Estimates, from a fitted model

# ML-estimated highest Γ-point phonon frequency [cm⁻¹]; ML-estimated heat conductivity [W/(m K)]; ML-estimated volume modulus [GPa]; ML-estimated temperature of fusion [K]
LiFeSb = 305, 4.32, 49, 1143
BiC4BrO5 = 1970, 1.98, 17, 657
TmV₃O₉ = 1000, 2.67, 72, 1323
La3Bi4Co3 = 199, 1.41, 71, 1386
RbMnTe6As5 = 233, 0.73, 27, 744
C₆N = 1849, 76, 90, 1473